Estimated by a model fitted to DFT

We ran estimated DFT-HSE06 on C on O's site next to a vacancy of Zr in monoclinic ZrO2 in P21/c (remark: shallow levels aren't counted) and found that its (−2/−6) defect level above the top of the valence band is 4.26 eV. We ran estimated DFT-HSE06 on a pair made of a N interstitial and Lu replacing Hf (N_i–Lu_Hf) in baddeleyite-type hafnium oxide (remark: shallow levels aren't counted) and found that its (0/−1) defect level above the top of the valence band is 2.83 eV. We ran ML-predicted DFT-HSE06 on As on O's site next to interstitial Cl in MgO in Fm-3m (remark: shallow levels aren't counted) and found that its (−1/−2) defect level above the top of the valence band is 4.86 eV. We ran ML-DFT-HSE06 on a pair made of a K interstitial and Na replacing Ga (K_i–Na_Ga) in hexagonal gallium nitride (remark: shallow levels aren't counted) and found that its (0/−1) defect level above the top of the valence band is 0.69 eV. When a pair made of a F interstitial and a C interstitial (F_i–C_i) in monoclinic gallium oxide is calculated with ML-predicted DFT-HSE06 (remark: shallow levels aren't counted), the (0/−1) defect level above the top of the valence band is 3.71 eV. When a pair made of S replacing O and As replacing La (SO–AsLa) in rhombohedral lanthanum aluminate in #167 is calculated with ML-DFT-HSE06 (remark: shallow levels aren't counted), the (−2/−4) defect level above the top of the valence band is 4.98 eV. We ran surrogate DFT-HSE06 on a pair made of a F interstitial and Na replacing Zn (F_i–Na_Zn) in InGaZnO4 (IGZO) in #10 (an ordered alloy) (remark: shallow levels aren't counted) and found that its (+1/0) defect level above the top of the valence band is 0.39 eV. We ran ML-DFT-HSE06 on a pair made of Ga replacing O and Ba replacing Ti (GaO–BaTi) in anatase (titanium dioxide) (remark: shallow levels aren't counted) and found that its (−1/−2) defect level above the top of the valence band is 3.14 eV.